Properties predicted by machine learning for possibly hypothetical materials:

According to ML-r²SCAN+rVV10 shifted to the HSE06 gap, CsLiCaPo2 (I-4m2) has a RI at 589 nm (polarization ⊥ c) of 2.5.